Estimated by a model fitted to DFT

Task: estimate the ML-estimated r2SCAN+rVV10 result for a La(001) coating on rhombohedral trifluoride-type AlF₃(101̄0) (remark: this method failed a lab check: a work of adhesion's change between two substrates).
Answer: interfacial cleavage energy 1.35 J/m2

Q: What does ML-estimated r2SCAN+rVV10 give for Fm-3m HfN(100) on I4/mmm Bi2O2Te(103) (remark: this method failed a lab check: work of separation)?
A: The work of separation (WoS) is 1.98 J/m2.

Task: estimate the ML-estimated r2SCAN+rVV10 result for a CoAl(110) coating on Zr-terminated orthorhombic perovskite-type CaZrO₃(010) (remark: this method failed a lab check: a work of adhesion's change between two substrates).
Answer: interfacial cleavage energy 1.44 J/m2

Task: estimate the ML-estimated r2SCAN+rVV10 result for Pt₃Si(110)/hexagonal GaN(0001)A (remark: this method failed a lab check: work of separation).
Answer: work of separation (WoS) 3.23 J/m2

Task: estimate the ML-estimated r2SCAN+rVV10 result for CrB(021)/YCu₅(0001).
Answer: work of separation (WoS) 5.05 J/m2

Task: estimate the ML-estimated r2SCAN+rVV10 result for SrTiO₃(110)/CaTiO₃(001).
Answer: work of separation (WoS) 2.75 J/m2

Q: What does ML-estimated r2SCAN+rVV10 give for Bi(0001)/Ta₂N(0001)?
A: The work of separation (WoS) is 1.61 J/m2.

Task: estimate the ML-estimated r2SCAN+rVV10 result for Pr(0001)/IrO₂(110).
Answer: work of separation (WoS) 5.1 J/m2

Task: estimate the ML-estimated r2SCAN+rVV10 result for Zr₂InN(0001)/Bi₂GeO₅(100) (remark: this method failed a lab check: work of separation).
Answer: work of separation (WoS) 4.67 J/m2

Q: What does ML-estimated r2SCAN+rVV10 give for LiH(100)/Si(111)?
A: The work of separation (WoS) is 1.02 J/m2.

Q: What does ML-estimated r2SCAN+rVV10 give for V₃Sn(110)/ZrTe(101̄1)?
A: The work of separation (WoS) is 3.3 J/m2.

Q: What does ML-estimated r2SCAN+rVV10 give for YPt₃(110)/PtCoO₂(011̄2)?
A: The work of separation (WoS) is 2.49 J/m2.